Surrogate-model predictions

Formula & System & Method & Remark & Energy of the +1/0 transition above the valence band top [eV] \\
\hline
beta-Si3N4 & 1NN complex of a single Se atom replacing N with a vacancy left by a missing N atom & estimated HSE06 & shallow levels aren't counted & 2.11 \\